MgGe6Pt3 (space group P21/m) was studied in ML-r2SCAN meta-GGA, where its Drude plasma energy ħΩ_p equals 3.41 eV.

Within ML-r2SCAN meta-GGA, Ag3Au4Li (space group P4/mmm) is found to have a Drude plasma energy ħΩ_p of 7.61 eV.

Within ML-r2SCAN meta-GGA, MgAu2Pb (space group P2/m) is found to have a Drude plasma energy ħΩ_p of 6.89 eV.

RhIr2Ga6 (space group P-3m1) was studied in ML-r2SCAN meta-GGA, where its Drude plasma energy ħΩ_p equals 6.10 eV.

Within ML-r²SCAN+rVV10, HgSn11Se22 (space group P6/mmm) is found to have a Drude plasma energy ħΩ_p of 1.36 eV.

Within ML-r2SCAN meta-GGA, SrMg8Al4 (space group I4/mmm) is found to have a Drude plasma energy ħΩ_p of 5.00 eV.

Within ML-r2SCAN meta-GGA, Ag7Mg3Ga2 (space group Fmmm) is found to have a Drude plasma energy ħΩ_p of 6.72 eV.

Sr2HoReO6 (space group Fm-3m) was studied in ML-r2SCAN meta-GGA, where its Drude plasma energy ħΩ_p equals 2.04 eV.